an ML model of the study of adsorption in HSE06 (starting from r²SCAN's structures) gives the (111) surface of MnIr7 (space group Fm-3m) a HSE06 adsorption energy of H of -0.68 eV.